an ML model of a dielectric-dependent hybrid + SOC gives the β-Al$_{1.25}$In$_{0.25}$Ga$_{0.5}$O$_{3}$–β-Al$_{0.75}$Ga$_{1.25}$O$_{3}$ heterointerface grown on β-Al$_{1.25}$In$_{0.25}$Ga$_{0.5}$O$_{3}$(001) (remark: this method failed a lab check) a band offset CBM(second layer) − CBM(first layer) of 0.01 eV.
an ML model of a dielectric-dependent hybrid + SOC gives the PbZr$_{0.25}$Sn$_{0.75}$O$_{3}$–lanthanum indate heterointerface grown on LaScO$_{3}$(001) (remark: this method failed a lab check) a band offset CBM(second layer) − CBM(first layer) of 1.01 eV.